ML estimates for known or invented materials (not simulated directly):

crystal & symmetry & theory & magnetisation [T] \\
\hline
IrSn$_{32}$S$_{31}$ & Cm, No. 8 & ML-r2SCAN & 0.007 \\
SnNiY$_{2}$S$_{6}$ & Pmc2$_{1}$, No. 26 & ML-r2SCAN+rVV10 & 0.002 \\
Mo$_{3}$SBr$_{3}$ & R$\bar{3}$, No. 148 & ML-r2SCAN & 0.015 \\
MoCa$_{3}$O$_{6}$ & Ia$\bar{3}$, No. 206 & ML-r2SCAN+U & 0.007 \\
Cr2CuGa4 & I4/mmm & ML-r2SCAN & 0.005 \\
CsSiNpCl$_{6}$ & P$\bar{1}$, No. 2 & ML-r2SCAN+rVV10 & 0.176 \\
Ca$_{8}$GeCr$_{7}$O$_{32}$ & P2, No. 3 & ML-r2SCAN+U & 0.025 \\
Bi$_{2}$Ni$_{2}$MnV & F$\bar{4}$3m, No. 216 & ML-r2SCAN & 0.468 \\